Machine-learning estimates, not calculations

ML-estimated r²SCAN+rVV10 run on Nb4O5 (100)/LaBi (100) stack finished: work of separation W_sep = 1.75 J m⁻²
ML-estimated r²SCAN+rVV10 run on SrPd2 (111)/Zr2N2S (0001) stack (remark: this method failed a lab check: work of separation) finished: work of separation W_sep = 1.59 J m⁻²
ML-estimated r²SCAN+rVV10 run on MnPt (101)/HfH2 (112) stack finished: work of separation W_sep = 2.86 J m⁻²
ML-estimated r²SCAN+rVV10 run on HoAs (100)/ZrS (001) stack finished: work of separation W_sep = 0.71 J m⁻²
ML-estimated r²SCAN+rVV10 run on fcc Co (111)/V2O5 (001) stack (remark: this method failed a lab check: work of separation) finished: work of separation W_sep = 1.73 J m⁻²
ML-estimated r²SCAN+rVV10 run on TiTc (111)/SrAg5 (10-10) stack finished: work of separation W_sep = 2.57 J m⁻²
ML-estimated r²SCAN+rVV10 run on BaAg5 (10-10)/Au (111) stack finished: work of separation W_sep = 2.05 J m⁻²
ML-estimated r²SCAN+rVV10 run on Mo3B2 (100)/KCl (110) stack (remark: this method failed a lab check: work of separation) finished: work of separation W_sep = 0.9 J m⁻²
ML-estimated r²SCAN+rVV10 run on Pm-3m BaNbO3(100) on Cmmm Ta5B6(010) finished: work of separation W_sep = 2.55 J m⁻²
ML-estimated r²SCAN+rVV10 run on P63/mmc Ta2GaC(0001) on C2/m In2Si2O7(110) (remark: this method failed a lab check: work of separation) finished: work of separation W_sep = 2.87 J m⁻²
ML-estimated r²SCAN+rVV10 run on P4/nmm BaHI(001) on Fm-3m CaF2(111) finished: work of separation W_sep = 0.18 J m⁻²
ML-estimated r²SCAN+rVV10 run on YB4 (001)/TaON (100) stack (remark: this method failed a lab check: work of separation) finished: work of separation W_sep = 2.5 J m⁻²